Surrogate-model predictions

We ran surrogate r2SCAN on P interstitial, q = +3 in YOF (rhombohedral) and found that its rate-limiting migration barrier is 1.57 eV. We ran ML-r2SCAN on Pd(i) carrying total charge +3 in monoclinic HfO2 and found that its energy barrier for diffusion (excluding formation) is 3.36 eV. We ran ML-predicted r2SCAN on Br(i)^-1 in CdTe (zinc-blende) and found that its rate-limiting migration barrier is 0.85 eV. When the interstitial Pd atom [0] in WS2 (P63/mmc) (bulk 2H) is calculated with surrogate HSE06, the migration energy is 0.82 eV. We ran ML-HSE06 on N_C bound to a nearest-neighbour C vacancy in the +1 charge state in SiC (P63mc) (4H) and found that its diffusion barrier is 4.04 eV. When mobile interstitial Ta, q = 0 in ZnSe (zinc-blende) is calculated with ML-predicted HSE06, the diffusion barrier is 1.21 eV. We ran estimated r2SCAN on Mn atom at an interstitial site, q = 0 in Ga2O3 (C2/m) (β-phase) and found that its kinetic barrier to long-range diffusion is 0.12 eV. When C_O + V_O complex in the +2 charge state in Al2O3 (θ-phase) is calculated with estimated HSE06, the migration barrier is 2.8 eV. We ran ML-predicted HSE06 on Ta interstitial, q = +2 in rutile SnO2 and found that its kinetic barrier to long-range diffusion is 1.5 eV. We ran surrogate HSE06 on Zn_int in charge state +2 in zinc-blende AlAs and found that its migration energy is 0.52 eV. We ran estimated HSE06 on molybdenum hopping via vacancies in GaP (F-43m) (zinc-blende, on Ga's site, paired with a vacancy of Ga, charge 0) and found that its energy barrier for diffusion (excluding formation) is 2.41 eV. We ran ML-estimated r2SCAN on vacancy-mediated Zn diffusion in ZrO2 (P21/c) (monoclinic, on Zr's site, paired with a vacancy of Zr, charge -4) and found that its energy barrier for diffusion (excluding formation) is 2.59 eV.